# Machine-learning estimates for possibly hypothetical materials (not calculations)

With ML-r2SCAN meta-GGA, we obtain for intermetallic MoNi4Cu2 (Cmmm) an estimated band-gap energy of 0.00 eV.
Calculations on Cs2NiHfNb2O6F6 (C2/m) with ML-r²SCAN+U+rVV10 yield an estimated band-gap energy of 3.41 eV.
Calculations on SeAgBi (P63/mmc) with ML-DFT (PBEsol) yield an estimated band-gap energy of 0.00 eV.
With ML-r2SCAN meta-GGA, we obtain for KSrCeSbO6 (R3m) an estimated band-gap energy of 2.43 eV.